Estimated by a model fitted to DFT

Crystal & Theory & Remark & Work of separation [J/m²] \\
\hline
Pm-3m VRh3(100) on Fm-3m Mg2Ge(111) & ML-predicted r2SCAN+rVV10 & this method failed a lab check: work of separation & 2.65 \\
P63/mmc ZrNi3(0001) on F-43m AlSb(111)B & ML-predicted r2SCAN+rVV10 & this method failed a lab check: work of separation & 2.23 \\
film of Pt$_{2}$Ge(10-10) on Nb$_{3}$Au(110) & ML-predicted r2SCAN+rVV10 & - & 4.71 \\
film of YIr$_{2}$(100) on NdCd(100) & ML-predicted r2SCAN+rVV10 & - & 4.05 \\
film of LaCd(100) on CaMg$_{2}$Bi$_{2}$(0001) & ML-predicted r2SCAN+rVV10 & this method failed a lab check: work of separation & 1.39 \\
I41/amd YSi2(001) on Pbam Bi2Al4O9(100) & ML-predicted r2SCAN+rVV10 & this method failed a lab check: work of separation & 0.32 \\
film of AcOBr(001) on NaF(100) & ML-predicted r2SCAN+rVV10 & - & 0.19 \\
P6/mmm LaZn5(0001) on F-43m AgI(110) & ML-predicted r2SCAN+rVV10 & this method failed a lab check: work of separation & 1.04 \\
film of ZrNi$_{3}$(0001) on α-W(110) & ML-predicted r2SCAN+rVV10 & - & 4.63 \\
film of Sr$_{2}$SnS$_{4}$(010) on LiZnP(110) & ML-predicted r2SCAN+rVV10 & - & 0.84 \\
film of InTe(110) on Au(110) & ML-predicted r2SCAN+rVV10 & - & 1.38 \\
Ta(110) on top of Ga$_{2}$O$_{3}$(0001) (corundum type) & ML-predicted r2SCAN+rVV10 & this method failed a lab check: a work of adhesion's change between two substrates & 1.93 \\
Pm-3m RuAl(100) on Ia-3 Mg3P2(100) & ML-predicted r2SCAN+rVV10 & this method failed a lab check: work of separation & 3.52 \\
film of Pt$_{2}$Si(101) on Lu(0001) & ML-predicted r2SCAN+rVV10 & - & 3.91 \\
P3221 SiO2(10-10) on Fm-3m Rb2S(111) & ML-predicted r2SCAN+rVV10 & - & 1.06 \\
Hf(0001) on top of CrB-structured VB(111) & ML-predicted r2SCAN+rVV10 & this method has passed no lab check, and failed one on pairs that react & 4.64 \\
Pm-3m ZrRh3(100) on P-421m BaTe3(001) & ML-predicted r2SCAN+rVV10 & this method failed a lab check: work of separation & 2.76 \\
film of RbLaO$_{2}$(0001) on GeS(100) & ML-predicted r2SCAN+rVV10 & - & 0.21 \\
film of Ge$_{4}$As$_{2}$Te$_{7}$(0001) on RuGe(100) & ML-predicted r2SCAN+rVV10 & - & 1.17 \\
film of NbB$_{2}$(10-11) on ZnGeO$_{3}$(0001) & ML-predicted r2SCAN+rVV10 & this method failed a lab check: work of separation & 1.13 \\
film of V$_{2}$AlC(0001) on Mg$_{4}$Ta$_{2}$O$_{9}$(0001) & ML-predicted r2SCAN+rVV10 & this method failed a lab check: work of separation & 2.72 \\
film of Ag$_{2}$F(01-11) on InGaP$_{2}$(100) [zincblende (110)] & ML-predicted r2SCAN+rVV10 & this method failed a lab check: work of separation & 1.09 \\
Pm-3m RuAl(100) on P4/mmm MnPt(101) & ML-predicted r2SCAN+rVV10 & - & 4.61 \\
film of ScSi(111) on MgS(100) & ML-predicted r2SCAN+rVV10 & this method failed a lab check: work of separation & 0.54 \\
Fd-3m Fe3O4(100) on Cmcm LaRh(010) & ML-predicted r2SCAN+rVV10 & - & 2.17 \\
film of Ga(111) on Ge$_{2}$Sb$_{2}$Te$_{5}$(0001) & ML-predicted r2SCAN+rVV10 & this method failed a lab check: work of separation & 0.58 \\
film of InGaN$_{2}$(010) [wurtzite (10-10)] on K$_{2}$HgO$_{2}$(110) & ML-predicted r2SCAN+rVV10 & - & 0.86 \\
Cmcm ZrSi(010) on Pnma NiSi(111) & ML-predicted r2SCAN+rVV10 & - & 3.01 \\
film of PdGa(110) on HfSe$_{2}$(0001) & ML-predicted r2SCAN+rVV10 & this method failed a lab check: work of separation & 0.69 \\
film of Sn(100) on Mg$_{3}$Sb$_{2}$(10-11) & ML-predicted r2SCAN+rVV10 & this method failed a lab check: work of separation & 0.63 \\
film of Cu$_{3}$TaS$_{4}$(110) on LuNiSb(110) & ML-predicted r2SCAN+rVV10 & - & 1.42 \\
Zn(0001) on IrO2(101) (rutile structure) & ML-predicted r2SCAN+rVV10 & this method has passed no lab check, and failed one on pairs that react & 2.16 \\